# Surrogate-model predictions

We ran ML-r²SCAN on a neutral O vacancy (V_O) in Mg3Ni4YTi8O24 (space group R-3, #148) (O-rich limit) and found that its ΔE_f is 5.50 eV.
We ran ML-r²SCAN on a dilute Ba solute in Mo (space group Im-3m) and found that its impurity solution energy relative to its pure element is 6.23 eV.
We ran ML-r2SCAN+rVV10 on C2/m TiO (20-1) on Pm-3m AuZn (111) (remark: this method failed a lab check) and found that its ideal work of separation is 2.34 J/m2.
We ran ML-r2SCAN+rVV10 on the (101) surface plane of Ga5Al3As8 (space group P-4, #81) (from the bulk band edges) and found that its VBM depth below vacuum is 5.23 eV.
When amorphous Al0.49Si0.37Ta0.14O1.111N0.476 is calculated with an ML model of a learned potential, the specific mass is 3.76 g/cm^3.
When C2H2PtN3 (space group P-1, #2) is calculated with ML-r2SCAN+rVV10, the heat of formation is 0.09 eV/atom.
We ran ML-r2SCAN+rVV10 on Cs2LiAlP2 (space group Ibam, #72) and found that its electron effective mass is 0.52 m_e.
We ran ML-HSE06 on a C-on-N substitution (C_N) in Mg2NbN3 (space group C2, #5) (remark: further charges may be stable) and found that its acceptor level (0/1−) above E_v is 0.54 eV.